Estimates from a network trained on simulations for real and hypothetical materials (not first-principles results).

crystal; symmetry; case; functional; remark; result
trigonal MnZnO2; #150; -; ML-r²SCAN; without LO-TO splitting; highest phonon wavenumber at q = 0 (without LO–TO splitting) 576 cm^-1
glassy Ta0.4Si0.32Sr0.28Ox; -; -; ML-r²SCAN; a learned potential made the glass; formation energy -3.08 eV per atom
monoclinic Sc2ZrN3; #10; Sc–Zr antisite pair, charge: 0; ML-r²SCAN; -; energy cost of swapping two nearby atoms -0.23 eV
amorphous Nb0.7Si0.3O2.35/gallium nitride heterojunction; -; -; ML-r²SCAN with hybrid band edges; "a learned potential made the glass; this method failed a lab check"; conduction-band offset ΔE_c (barrier for electrons) 1.02 eV
monoclinic ordered SnTe1.5Se0.5N2; #12; -; ML-r²SCAN+rVV10; -; formation energy from the elements -0.01 eV per atom
silver aluminum telluride (101) [I-42d]/hafnium oxide (101) [P4_2/nmc]; -; -; ML-r²SCAN+rVV10 with HSE06 band edges; -; valence band lineup (AgAlTe2 measured from HfO2) 3.59 eV
Y2Co3ZnGe4; P-4m2; Y and Ge on each other's sites, charge: 0; ML-r²SCAN; -; energy cost of swapping two nearby atoms 3.06 eV
tetragonal CH3NdO7S(001) slab; #78; -; ML-r²SCAN+rVV10; 4f levels left out; IP 7.62 eV
glassy Se0.52Ge0.28S0.2; -; -; ML-r²SCAN; a learned potential made the glass; static relative permittivity 6.99
molybdenum diselenide (0001) [P6_3/mmc] grown on red lead (100) [Pbam]; -; -; ML-r²SCAN+rVV10; this method failed a lab check; interface separation energy 0.30 J/m²
orthorhombic ordered Cs0.5Li0.5AcO2; #63; -; ML-G0W0 with spin-orbit coupling; -; predicted energy band gap 4.87 eV
cubic Ni3Ge5Bi6; #217; -; ML-r²SCAN; -; bulk elastic modulus 66 GPa
glassy Zr0.56Bi0.44Ox; -; -; ML-r²SCAN with HSE06's shift; "a learned potential made the glass; this method failed a lab check"; predicted Tauc band gap 3.67 eV
HgSi3Al3; Pm-3n; -; ML-r²SCAN; -; predicted energy band gap 0.00 eV
Mg2Cu2SnGe; P-4m2; (112) surface; ML-r²SCAN+rVV10; -; E_vac − E_F 4.25 eV
glassy Zr0.51Al0.38Ti0.11Ox; -; -; ML-r²SCAN+rVV10; a learned potential made the glass; formation energy -3.47 eV per atom
hexagonal Nd3AgSiTe7(10-10) slab; #173; -; an ML model of the study of adsorption in HSE06+D4 (starting from r²SCAN's structures); -; HSE06-D4 adsorption energy of OH -0.27 eV
amorphous Ge51Co49 oxynitride with 10% N; -; -; ML-r²SCAN with HSE06's shift; "a learned potential made the glass; this method failed a lab check"; predicted Tauc band gap 3.85 eV
Mg4Sb2Te; Fd-3m; -; ML-HSEsol; without LO-TO splitting; highest phonon wavenumber at q = 0 (without LO–TO splitting) 294 cm^-1
MnAsSe3; C2/m; -; ML-r²SCAN+rVV10; -; conduction-band effective mass 0.62 m0
barium zirconate (100) [Pm-3m]/Si2CN4(100) [Aea2]; -; -; ML-r²SCAN+rVV10 with HSE06 band edges; -; valence band lineup (BaZrO3 measured from Si2CN4) -0.63 eV
amorphous Ge38Ga5Ag57; -; -; ML-r²SCAN+rVV10; a learned potential made the glass; density ρ 8.01 g/cm3
CaMg2As2(10-11) [P-3m1] grown on rubidium hydride (110) [Fm-3m], coincidence cell 3; -; -; ML-r²SCAN+rVV10; this method failed a lab check; interface separation energy 0.62 J/m²
Co3V2O8; R-3m; Co migration by the vacancy mechanism, charge: 2, path: the easiest; ML-r²SCAN on a learned potential's paths; -; barrier height for migration 0.97 eV
tetragonal HfP2S6(100) slab; #84; -; ML-RPBE; -; RPBE-calculated nitrogen adsorption energy ΔE_N* 1.61 eV
cesium chloride (100) [Pm-3m]/strontium tungstate (001) [I4_1/a]; -; -; ML-r²SCAN+rVV10 with HSE06 band edges; -; valence band lineup (CsCl measured from SrWO4) 0.55 eV
tetragonal Pb2CTiO6; #99; -; ML-r²SCAN; -; average linear thermal expansivity at T = 300 K 8.2 ppm/°C
glassy W0.47Zn0.33Ge0.1In0.1Ox; -; -; ML-r²SCAN with HSE06's shift; "a learned potential made the glass; this method failed a lab check"; predicted Tauc band gap 4.15 eV
trigonal Zr4FeCu6IrRu4; #156; -; ML-r²SCAN; -; Drude plasma energy ħΩ_p 2.61 eV
PtSb–zinc oxide (0001) interface; -; -; ML-r²SCAN with HSE06 band edges; this method failed a lab check; n-type Schottky barrier height -0.30 eV
amorphous Ge75Ti15Al10 oxide; -; -; ML-r²SCAN; a learned potential made the glass; predicted gap with tail states 3.52 eV
BiAgCl4; C2/m; -; ML-r²SCAN; -; predicted energy band gap 2.47 eV